Sn2Hg3Cs2S8 [P-1, no. 2]
functional: ML-r2SCAN+rVV10 shifted to the HSE06 gap
threshold energy for direct absorption of 10 per micrometer: 3.54 eV

C14H19YF2O3 [P-1, no. 2]
functional: ML-r2SCAN+rVV10 shifted to the HSE06 gap
threshold energy for direct absorption of 10 per micrometer: 5.06 eV

C6H10Cl2In2O [P-1]
functional: ML-r2SCAN+rVV10 shifted to the HSE06 gap
threshold energy for direct absorption of 10 per micrometer: 4.95 eV

AuNaS [Ccce, no. 68]
functional: ML-r2SCAN shifted to the HSE06 gap
threshold energy for direct absorption of 10 per micrometer: 3.77 eV